Predictions of a model fitted to DFT for possibly hypothetical materials (not simulated directly).

At the ML-r2SCAN+rVV10 level, a LaYbS₃(100) slab (Pnma) shows a surface energy of 0.84 J/m2.